A fitted model's guesses for known or invented materials (not simulated directly):

With ML-r2SCAN+rVV10, we obtain for Sn2GeO6 (space group P212121) an electron DOS mass m$_{de}$ of 0.226 m_e. With ML-r2SCAN+rVV10, we obtain for Mg6BeHg4Se7S4 (space group Fdd2) an electron DOS mass m$_{de}$ of 0.180 m_e. Calculations on C$_6$H$_{14}$Ge$_3$P$_2$O$_6$ (space group P2$_1$2$_1$2) with ML-r2SCAN+rVV10 yield an electron DOS mass m$_{de}$ of 2.8 m_e. With ML-DFT-r2SCAN, we obtain for Ce$_5$MgSc$_2$AgS$_{12}$ (space group P4bm) an electron DOS mass m$_{de}$ of 5.3 m_e. With ML-r2SCAN+rVV10, we obtain for K$_5$LiBr$_6$ (space group C2/m) an electron DOS mass m$_{de}$ of 0.39 m_e. With ML-DFT-r2SCAN, we obtain for La$_4$Al$_2$Te$_3$O$_{18}$ (space group P$\bar{3}$1m) an electron DOS mass m$_{de}$ of 0.80 m_e. With ML-DFT-r2SCAN, we obtain for MgSn$_2$O$_5$ (space group Cmcm) an electron DOS mass m$_{de}$ of 0.30 m_e. Calculations on ordered KSrAs$_{0.5}$P$_{0.5}$ (space group P4mm) with ML-r2SCAN+rVV10 yield an electron DOS mass m$_{de}$ of 0.242 m_e.